Approximate values: calculated results with some random noise added.

The entry for the complex formed by a vacancy on the Zn sublattice and N substituting for Te in sphalerite ZnTe (remark: N_Te–v_Zn can rearrange into a lower defect) records the approximate r²SCAN complex binding energy for N_{Te}¹⁻ + V_{Zn}⁰ → (N_{Te}–V_{Zn})¹⁻ (positive = bound) as -0.21 eV.
The table lists the approximate HSE06 interfacial segregation energy (Ge bulk reference) for O as an interstitial at the interface of Ge on Si0.25Ge0.75(001) (1.59×10¹⁴ per cm²) (remark: the alloy is an ordered stand-in) as about -1.8 eV.
The approximate HSE06 prediction for the (1-/2-) defect level above the top of the valence band of the complex formed by Nb substituting for Mo and N substituting for S in 2H-MoS₂ is 1.26 eV.
In the case of GaAs on Ge(001) with B incorporated on Ge sites at the interface (sheet concentration of 1.55×10¹⁴ atoms/cm²), the interfacial segregation energy (Ge bulk reference) from approximate r²SCAN is 0.0 eV.
Approximate HSE06 (0/2-) defect level above the top of the valence band for the complex formed by a vacancy on the In sublattice and Mg substituting for Zn in monoclinic InGaZnO₄ (P2/m, monoclinic, long-range-ordered alloy) (remark: the host may rearrange around Mg_Zn–v_In(0); Mg_Zn–v_In(-2) can rearrange into a lower defect; Mg_Zn–v_In can rearrange into a lower defect): 1.0 eV.
Property: energy at the As site in bulk In₀.₅Al₀.₅As relative to the main interface site; system: the C-on-As or C-on-P substitutional defect at the interface of In₀.₅Al₀.₅As on (001) InP (sheet concentration of 1.43×10¹⁴ atoms/cm²); approximate HSE06 value: -0.23 eV.
Estimated impurity segregation energy from the bulk for sample 16 of the junction between amorphous Ti₀.₅₀(Si,Ge)0.50 and the underlying Si₀.₅Ge₀.₅ with one B atom in an interstice of the film (site 2, coordination shell of 3 Ti, 2 Ge and 4 Si) (approximate HSE06 + spin-orbit coupling): -0.46 eV.
The entry for the complex formed by a vacancy on the Zr sublattice and a vacancy on the O sublattice in zircon (ZrSiO₄) (remark: the host may rearrange around v_O–v_Zr(+2); v_O–v_Zr(+2) may not be converged) records the approximate r²SCAN (2+/0) defect level above the top of the valence band as 0.26 eV.
Evaluating the metastable (2+/1+) defect level below the bottom of the conduction band for the complex formed by W substituting for Hf and N substituting for O in monoclinic HfZrO₄ (Pc, monoclinic, long-range-ordered alloy) (remark: a level of N_O–W_Hf may be missing) with approximate HSE06 gives 4.49 eV.
Approximate HSE06 + spin-orbit coupling conduction band offset ΔEc (positive if lower in In₀.₃₁₂₅Al₀.₂₅Ga₀.₄₃₇₅As) for the In₀.₃₁₂₅Al₀.₂₅Ga₀.₄₃₇₅As/InP heterojunction, pseudomorphic on InP(110): 0.2 eV.
The entry for the complex formed by Si substituting for B and Si substituting for B in cubic BAs (F4̄3m, cubic) records the approximate HSE06 (1+/0) defect level below the bottom of the conduction band as about 0.19 eV.
Approximate r²SCAN | the Ge-on-Al or Ge-on-Ga substitutional defect at the interface of Al₀.₅Ga₀.₅As on (001) GaAs (sheet concentration of 1.56×10¹⁴ atoms/cm²) | ΔE_seg (Al₀.₅Ga₀.₅As bulk → interface) | 0.0 eV
Our approximate r2SCAN+rVV10 with HSE06 band edges estimate of the valence band offset ΔEv (positive if lower in Sr₃V₂O₈) for the SrCaSi(001)/Sr₃V₂O₈(0001) heterointerface is 4.52 eV.
